Output of a DFT surrogate (not simulated directly):

- monolayer α-In₂Se₃ (octahedral In down)/Bi(011̄2) interface: ML-r2SCAN+rVV10 Wad (unrelaxed) 0.38 J/m²
- α-aluminum, dilute Se solute: ML-r²SCAN solution energy relative to the elemental solute 1.04 eV